orthorhombic Sc2Cu2P3 (Pmna), P–Cu antisite pair, charge: 0 by ML-DFT (r2SCAN) -> energy to exchange two nearby atoms 2.61 eV
orthorhombic RbSc2F7 (Cmmm), Rb–Sc antisite pair, charge: 0 by ML-DFT (r2SCAN) -> energy to exchange two nearby atoms 3.67 eV
orthorhombic Ta7N9 (Immm), Ta–N antisite pair, charge: 0 by ML-DFT (r2SCAN) -> energy to exchange two nearby atoms 7.61 eV
trigonal RuIrZn6 (P-3m1), Ru–Zn antisite pair, charge: 0 by ML-DFT (r2SCAN) -> energy to exchange two nearby atoms 0.10 eV
tetragonal Y4Ru3Mg (P4/mmm), Mg–Ru antisite pair, charge: 0 by ML-DFT (r2SCAN) -> energy to exchange two nearby atoms 0.45 eV
CaO (P1), O and Ca on each other's sites, charge: 0 by ML-r2SCAN+rVV10 -> energy to exchange two nearby atoms 9.56 eV
orthorhombic BaP2 (Pnma), P–Ba antisite pair, charge: 0 by ML-DFT (r2SCAN) -> energy to exchange two nearby atoms 4.33 eV
NbB2 (P6/mmm), B and Nb on each other's sites, charge: 0 by ML-DFT (r2SCAN) -> energy to exchange two nearby atoms 9.60 eV